Machine-learning estimates, not calculations

Fm-3m Cu(110) on Pm-3m AuZn(111) by ML-r²SCAN+rVV10 → work of separation 2.8 J/m²
Cmc21 BaMgF4(010) on R-3m NaHoS2(10-14) by ML-r²SCAN+rVV10 → work of separation 0.7 J/m²
rhombohedral LaCuO3(01-12)/hexagonal GaN(11-20) stack by ML-r²SCAN+rVV10 (remark: this method failed a lab check: work of separation) → work of separation 2.9 J/m²
cubic HoS(100)/orthorhombic Mo2C(111) stack by ML-r²SCAN+rVV10 → work of separation 2.2 J/m²
hexagonal Ru(10-11)/orthorhombic Cu2HgSiSe4(010) stack by ML-r²SCAN+rVV10 (remark: this method failed a lab check: work of separation) → work of separation 2.1 J/m²
cubic Cu(110)/hexagonal Co(0001) stack by ML-r²SCAN+rVV10 → work of separation 3.2 J/m²
orthorhombic CuTe(001)/cubic LiF(100) stack by ML-r²SCAN+rVV10 (remark: this method failed a lab check: work of separation) → work of separation 0.2 J/m²
tetragonal ZnGa2Te4(100)/cubic NaCl(100) stack by ML-r²SCAN+rVV10 → work of separation 0.1 J/m²
rhombohedral MoB2-structured MoB2(10−14) with an Os(0001) overlayer by ML-r²SCAN+rVV10 (remark: this method has passed no lab check, and failed one on pairs that react) → work of separation 4.4 J/m²
tetragonal TaAs(103)/cubic SrTe(100) stack by ML-r²SCAN+rVV10 (remark: this method failed a lab check: work of separation) → work of separation 0.5 J/m²
hexagonal Ti2GaC(10-10)/cubic YSb(100) stack by ML-r²SCAN+rVV10 → work of separation 1.2 J/m²
P63/mmc PdTe(10-10) on P21/m Ta2Se3(10-1) by ML-r²SCAN+rVV10 → work of separation 0.5 J/m²
cubic PtAl(110)/cubic GeTe(110) stack by ML-r²SCAN+rVV10 (remark: this method failed a lab check: work of separation) → work of separation 1.6 J/m²
cubic NbN(100)/cubic LiGa(110) stack by ML-r²SCAN+rVV10 → work of separation 1.5 J/m²
rhombohedral KYS2(10-14)/cubic RbBr(110) stack by ML-r²SCAN+rVV10 → work of separation 0.3 J/m²
Pt(111) on SiO2(110) (rutile structure) by ML-r²SCAN+rVV10 (remark: this method failed a lab check: a work of adhesion's change between two substrates) → work of separation 0.7 J/m²